{"compound": "Bi₃O₂Se₃", "space_group": "#139", "system": "(001)-oriented surface, from the bulk band edges", "method": "ML-HSE06", "ionization potential (IP) [eV]": 5.16}